Calculated results with some random noise added

Formula & Symmetry & Case & Method & Remark & Transition level above valence band (-3/-4) [eV] \\
\hline
monoclinic hafnium(IV) oxide & P2$_1$/c & complex of a tantalum atom occupying a hafnium lattice site and the nitrogen interstitial & approximate HSE06 & Ta_Hf–N_i can rearrange into a lower defect & 5.86 \\